scandium in copper at 600 K / ML-r2SCAN / ΔG_seg (bulk → GB) -0.82 eV